Machine-learning estimates, not calculations

Q: What does surrogate HSE06 give for Mg on Ga's site next to Ta on Ga's site in β-Ga2O3?
A: The pair binding energy (Mg_Ga(0) + Ta_Ga(+2) → Mg_Ga–Ta_Ga(+2)) is 0.34 eV.

Task: estimate the surrogate HSE06 result for one Sc atom in place of a host Sn atom with the Ga_Sn substitutional defect as its nearest neighbour in rutile SnO2.
Answer: binding energy (attraction positive) for Ga_Sn(+1) + Sc_Sn(0) → Ga_Sn–Sc_Sn(+1) 0.85 eV